a-SiO2/a-HfO2 (oxide layer: 75% Ac + 25% Dy)
functional: ML-r2SCAN
remark: a learned potential made the glass; this method failed a lab check; the HfO2 is largely crystalline
ΔVth: -0.550 V

Mn2SnSbPd10 (space group Pbam)
functional: ML-HSE06
estimated energy gap: 0.00 eV

ScGeTe3(0001) surface (space group R-3, #148), from the bulk band edges
functional: ML-r²SCAN+rVV10
ionization potential (IP): 5.70 eV

Sc3GaC (space group Pm-3m, #221)
functional: ML-r2SCAN
remark: without LO-TO splitting
highest-frequency Γ mode without LO–TO splitting: 468 1/cm

P-6m2 WC (11-20) on P63/mmc MoTe2 (0001)
functional: ML-r²SCAN+rVV10 with HSE06 band edges
remark: this method failed a lab check
Schottky barrier to the conduction band: 0.38 eV

monolayer TiS3 on Co(0001)
functional: ML-r²SCAN+rVV10 with HSE06 band edges
remark: this method failed a lab check
Schottky barrier to the conduction band: 0.12 eV

La4MgScNbAg(110) surface (space group Immm, #71)
functional: ML-RPBE
adsorption energy of atomic hydrogen at the GGA-RPBE level: -0.76 eV

VP4 on GaN(10-10)
functional: ML-r²SCAN with HSE06 band edges
remark: this method failed a lab check
Schottky barrier to the conduction band: 0.63 eV

Rb2BiO2Cl4 (space group C2/m)
functional: ML-r²SCAN+U
formation energy: -1.58 eV/atom

TiSi-terminated Mn5Si3-structured Ti5Si3 (0001)–Pt3Sn (111) interface
functional: ML-r²SCAN+rVV10
remark: this method failed a lab check
work of separation (WoS): 3.77 J m⁻²

ScPd4B4 (space group P42/nmc), neutral Pd vacancy, Pd-rich
functional: ML-r2SCAN
ΔEf: 1.67 eV

Ge17Ga18Se37Si28 glass
functional: ML-r²SCAN+rVV10
remark: a learned potential made the glass
E-modulus: 55 GPa